{"formula": "AgTaO3", "sg": "R-3c", "case": "F on O's site", "xc": "ML-r²SCAN with HSE06 band edges", "remark": "further charges may be stable", "(+/0) thermodynamic transition level above the valence band edge [eV]": 3.42}
{"formula": "perovskite calcium tin oxide", "case": "chlorine at the oxygen position", "xc": "ML-HSE06", "remark": "further charges may be stable", "(+/0) thermodynamic transition level above the valence band edge [eV]": 4.21}
{"formula": "Rb2CuAlP2", "sg": "Ibam", "case": "P on Cu's site", "xc": "ML-HSE06", "remark": "further charges may be stable", "(+/0) thermodynamic transition level above the valence band edge [eV]": 0.50}
{"formula": "gallium(II) selenide (GaSe)", "sg": "No. 160", "case": "chromium at the selenium position", "xc": "ML-HSE06", "remark": "further charges may be stable", "(+/0) thermodynamic transition level above the valence band edge [eV]": 0.01}